Estimates, from a fitted model

For each compound: ML-estimated formation enthalpy [eV atom⁻¹]; ML-estimated average volume per atom [Å³/atom]; ML-estimated Young's modulus [gigapascals]; ML-estimated coefficient of thermal conductivity [W/(m K)]; ML-estimated Debye characteristic temperature [kelvins]
PdV2 -0.15 14.05 183 25.0 374
P0.83Ta0.92V0.08 -0.88 15.73 289 9.9 409
Nb0.7272Ta0.1818B2 -0.71 8.90 534 73 781
HOSc -2.46 10.28 182 8.9 674
CuGa2Mg -0.19 16.22 100 61 330
tetragonal IZn [P4_2/ncm, No. 138] -0.61 32.8 23.6 2.31 138
BClO2 -1.41 15.56 27.6 5.4 279
Ba2CaBN3 -1.06 18.69 57 2.09 256
monoclinic Mg2N6 [P2_1/c, No. 14] -0.05 12.51 64 5.4 448
RbGaO2 -2.14 16.41 85 4.24 342
EuSn -0.81 31.5 61 8.3 196
Nd2Ir2O9 -1.97 13.04 132 3.07 354
La3Pt5 -1.06 21.2 110 9.7 200
CK3N2 -0.43 21.3 24.9 2.48 246
Br5Ca2Tl -1.97 33.7 22.6 0.68 145
CaMg -0.11 32.0 37.0 77 324
Tl8SiSe6 -0.40 29.4 21.9 0.349 106
HfAl0.44Zn2.56 -0.34 16.30 153 27.7 314
Sc2CF2 -2.73 12.69 163 7.5 600
F9Ga2Sc -3.41 13.07 83 4.19 421
Rb2BeCl4 -2.12 28.6 18.6 0.91 181
Al3CoYb8 -0.27 27.4 51 1.06 173
Ti0.25Sn0.75H1.5 0.02 14.51 37.1 13.9 241
Br3Tl -0.58 33.8 14.8 0.433 104
AgCsS -0.83 31.8 20.5 0.61 131
BaCa2Cs4F10 -3.62 21.3 46.4 0.99 249
CNi2SiZr -0.64 12.25 227 27.4 464
ErMn3 -0.13 16.56 138 5.7 310
I4Tc -0.24 36.9 19.8 0.97 113
H2O5TeTl2 -1.00 14.84 32.1 0.86 174
EuGeSe3 -1.16 27.0 46.1 1.07 195
cubic O7Pr2Ti2 [Fd-3m, No. 227] -3.62 12.42 234 1.86 519